Machine-learning estimates, not calculations

crystal; theory; remark; work of separation [J/m²]
TmIn3(100)/V5Si3(100) junction; estimated r2SCAN+rVV10; -; 3.35
Ta2N(10-10)/SrCaSn(100) junction; estimated r2SCAN+rVV10; this method failed a lab check: work of separation; 1.84
B6O(01-12)/LaBO3(101) junction; estimated r2SCAN+rVV10; -; 1.49
Zn(0001)/AlSb(100) junction; estimated r2SCAN+rVV10; this method failed a lab check: work of separation; 1.04
P4/mmm CoPt(001) on Fd-3m SrPd2(100); estimated r2SCAN+rVV10; -; 2.8
Pnma NiSi(001) on P-3m1 PtSe2(0001); estimated r2SCAN+rVV10; -; 1.06
LaTe(100)/TiTe2(0001) junction; estimated r2SCAN+rVV10; -; 1.11
PtSn2(111)/La2O2S(0001) junction; estimated r2SCAN+rVV10; this method failed a lab check: work of separation; 0.61
HfO2(011) [Pbca]/TlI(010) junction; estimated r2SCAN+rVV10; -; 0.64
Mo3Si(100)/MgIn2S4(100) junction; estimated r2SCAN+rVV10; this method failed a lab check: work of separation; 2.14
Cmcm CaTi2O4(001) on Fm-3m Li3Sb(100); estimated r2SCAN+rVV10; this method failed a lab check: work of separation; 1.77
δ-NbN(100)/BaHBr(001) junction; estimated r2SCAN+rVV10; this method failed a lab check: work of separation; 0.57